Surrogate-model predictions

We ran estimated DFT-HSE06 on the F–N complex (F_As–N_i) in zinc blende boron arsenide and found that its complex binding energy for neutral defects (energy cost of separating the pair) is 2.96 eV.